Estimates for ideal, clean interfaces

When HoRh(100) grown on CaH2(100) is calculated with surrogate r²SCAN+rVV10 (remark: this method failed a lab check: work of separation), the work of separation (WoS) is 2.2 J/m2. We ran surrogate r²SCAN+rVV10 on ScPd3(100) grown on ZnSiAs2(100) (remark: this method failed a lab check: work of separation) and found that its work of separation (WoS) is 2.15 J/m2. We ran surrogate r²SCAN+rVV10 on V6Si5(010) grown on ScTaO4(010) (remark: this method failed a lab check: work of separation) and found that its work of separation (WoS) is 1.26 J/m2. When fcc Co(110) grown on ZrSi2(021) is calculated with surrogate r²SCAN+rVV10, the work of separation (WoS) is 4.06 J/m2.